According to ML-r2SCAN, ZnPt(BO3)2 [R-3] has a reflectance R (hν < Eg) of 0.14.